{"formula": "PtMnGe4S8", "sg": "C2", "xc": "ML-r2SCAN and HSE06", "maximum longitudinal piezoelectric strain coefficient [pC/N]": 4.7}
{"formula": "AlGaAs (Al content 87.5%)–InGaAs (In content 37.5%) heterointerface on a (110) In₀.₃₁₂₅Al₀.₆₈₇₅P substrate", "xc": "ML-HSE06 + SOC", "predicted band gap of Al₀.₈₇₅Ga₀.₁₂₅As [eV]": 1.80}
{"formula": "tetragonal Ga₂AgNi₃", "sg": "P4/mmm", "xc": "ML-GGA-PBEsol", "modulus of elasticity in tension [GPa]": 130}
{"formula": "cubic Bi₁₆Sn₃MgSr₄", "sg": "Im3̄m", "xc": "ML-r²SCAN", "net magnetic moment μ [μ_B/atom]": 0.000}
{"formula": "Cd8Pt3Se4S", "sg": "Cmmm", "xc": "ML-r²SCAN", "wavelength of the reflectance dip [nm]": 501}
{"formula": "monoclinic Zr₂InF₇", "sg": "P2/c", "xc": "ML-r2SCAN+U+rVV10", "phonon free energy Fph(50 K) [meV atom⁻¹]": 46.5}
{"formula": "hexagonal AlIr₃Hf₂", "sg": "P6₃/mmc", "xc": "ML-r²SCAN", "solar absorptance αs (opaque) [%]": 41.2}
{"formula": "monoclinic Zn₂K₂O₃", "sg": "P2₁/c", "case": "at 300 K", "xc": "ML-r²SCAN", "lattice contribution to the thermal conductivity with 100 nm grains [W/(m K)]": 1.47}
{"formula": "tetragonal AuPd₉Hf₂", "sg": "P4/mmm", "xc": "ML-r²SCAN", "imaginary dielectric function ε2 (interband only) at 1 eV": 18.9}
{"formula": "monoclinic Ni₂Sb₂O₇ (011) surface", "sg": "P2₁/c", "xc": "ML-r2SCAN+U", "filled surface-state level above Ev [eV]": 0.377}
{"formula": "monoclinic MgTi₂O₁₀P₂", "sg": "P2₁/c", "case": "at 300 K", "xc": "ML-r²SCAN", "lattice contribution to the thermal conductivity with 100 nm grains [W/(m K)]": 4.19}
{"formula": "Ta7VB4Au4", "sg": "Cmcm", "xc": "ML-r²SCAN", "imaginary dielectric function ε2 (interband only) at 0.75 eV": 48.5}
{"formula": "tetragonal AlInSb₂ (110) surface", "sg": "I4̄2d", "xc": "ML-r2SCAN+rVV10", "azimuthally averaged tensile surface stress [N/m]": 0.53}
{"formula": "Cs2SI6", "sg": "Fm-3m", "xc": "ML-r2SCAN+rVV10", "phonon free energy Fph(1000 K) [meV atom⁻¹]": -614}
{"formula": "hexagonal Rh₂Cs₃Cl₉", "sg": "P6₃/mmc", "xc": "ML-r2SCAN+rVV10 shifted to the HSE06 gap", "real part of the refractive index at 589 nm with the electric field perpendicular to c": 1.96}
{"formula": "Ca3Al2Te6", "sg": "R3", "case": "at 300 K", "xc": "ML-r²SCAN", "median speed of heat-carrying phonons [km s⁻¹]": 1.42}